At the ML-DFT (r2SCAN) level, the PdGa–Ge(111) interface shows an interfacial energy γ of 0.74 J/m^2.
According to ML-DFT (r2SCAN), VSi2 on GaN(10-10) has an interfacial energy γ of 2.00 J/m^2.
At the ML-DFT (r2SCAN) level, the Mo₃Ge–β-Ga₂O₃(-201) interface shows an interfacial energy γ of 1.17 J/m^2.
According to ML-DFT (r2SCAN), LuSi on Ge(111) has an interfacial energy γ of 0.27 J/m^2.
At the ML-DFT (r2SCAN) level, the Na–F-terminated diamond(111) interface shows an interfacial energy γ of -5.72 J/m^2.
According to ML-DFT (r2SCAN), the ReO₃–Cd₂SeTe(001) interface has an interfacial energy γ of -0.14 J/m^2.
At the ML-DFT (r2SCAN) level, YSe on AlGaN2(10-10) shows an interfacial energy γ of 0.19 J/m^2.
According to ML-DFT (r2SCAN), HfSi on ZnS(001) has an interfacial energy γ of 0.18 J/m^2.
At the ML-DFT (r2SCAN) level, the ScPd₃–InAlP₂(001) interface shows an interfacial energy γ of 0.21 J/m^2.
At the ML-DFT (r2SCAN) level, the TiAl₃–ZnS(110) interface shows an interfacial energy γ of 0.75 J/m^2.
According to ML-DFT (r2SCAN), the CaPb₃–GaP(110) interface has an interfacial energy γ of 0.30 J/m^2.
According to ML-DFT (r2SCAN), the TiB₂–Ga₂AsSb(001) interface has an interfacial energy γ of 2.28 J/m^2.
According to ML-DFT (r2SCAN), the MnPt₃–Ge(001) interface has an interfacial energy γ of 0.12 J/m^2.
According to ML-DFT (r2SCAN), the Rh₂Sn–InGaP₂(001) interface has an interfacial energy γ of 0.25 J/m^2.
At the ML-DFT (r2SCAN) level, the Ta₂Si–AlP(110) interface shows an interfacial energy γ of 1.50 J/m^2.
According to ML-DFT (r2SCAN), the Zr₂Ga–AlGaSb₂(110) interface has an interfacial energy γ of 0.40 J/m^2.
According to ML-DFT (r2SCAN), the WIr₃–H-terminated diamond(110) interface has an interfacial energy γ of 2.08 J/m^2.
At the ML-DFT (r2SCAN) level, the MoN–4H-SiC(000-1) interface shows an interfacial energy γ of -2.77 J/m^2.
According to ML-DFT (r2SCAN), NbAl3 on Si(001), with segregated Bi has an interfacial energy γ of 1.46 J/m^2.
At the ML-DFT (r2SCAN) level, the IrSn₂–Si(001) interface, with interfacial B shows an interfacial energy γ of 0.86 J/m^2.
According to ML-DFT (r2SCAN), the PtPb₄–Si(111) interface has an interfacial energy γ of 0.47 J/m^2.
At the ML-DFT (r2SCAN) level, the Pb–InGaP₂(110) interface shows an interfacial energy γ of 0.54 J/m^2.
According to ML-DFT (r2SCAN), the Nb₃Pt–3C-SiC(110) interface has an interfacial energy γ of 1.98 J/m^2.
At the ML-DFT (r2SCAN) level, the HfRh–Si(111) interface, with interfacial Y shows an interfacial energy γ of -0.41 J/m^2.